Estimates for ideal, clean interfaces

We ran ML-estimated r2SCAN+rVV10 on tin(110) (I4_1/amd) with a MgAu(111) (Pm-3m) overlayer and found that its W_sep is 1.56 J/m².